ML estimates for possibly hypothetical materials (not first-principles results).

Compound	Symmetry	Functional	Remark	Result
Hf2SiC9N16	P21/c	ML-r²SCAN	without LO-TO splitting	highest optical phonon frequency at Γ 2464 cm⁻¹
Ca₃Tc₃Ge₆B₂O₂₄	P2₁	ML-r²SCAN	-	ion-clamped dielectric constant 4.11
Ba₁₂MnPdPt₄Au₂	I4̄m2	ML-r²SCAN	-	ωp 1.65 eV
Sr₃V₂O₆	P1̄	ML-r2SCAN+U and HSE06	-	ion-clamped dielectric constant 4.16
film of crystalline Os on a-HfSiO₄	-	ML-r²SCAN	a learned potential made the glass	ideal work of separation with unrelaxed surfaces 0.84 J m-2
melt-quenched amorphous aluminum silicon tungsten oxide (Si/(Al+Si+W) = 0.2, W/(Al+Si+W) = 0.12)	-	ML-r2SCAN+rVV10	a learned potential made the glass	energy of formation -2.98 eV/atom
Be₄B/Ge (001) interface	-	ML-r2SCAN with HSE06 band edges	this method failed a lab check	n-type barrier height 0.51 eV
In₃Ag₂Te₆As₃S₂	I4/mmm	ML-r2SCAN+rVV10	-	ωp 2.97 eV
SrSc₈Si₉(130) slab	Cmcm	ML-r²SCAN	-	work function Φ 3.66 eV
AuPtAl₃	Pnma	ML-r²SCAN	-	estimated E_gap 0.00 eV
AmSb(AsO₄)₂	P2₁/m	ML-r2SCAN+U	without LO-TO splitting	highest optical phonon frequency at Γ 913 cm⁻¹
melt-quenched amorphous germanium tantalum oxide (Ge₀.₉₆Ta₀.₀₄O₂.₀₂)	-	an ML model of a learned potential	-	volumetric mass density 3.30 g/cc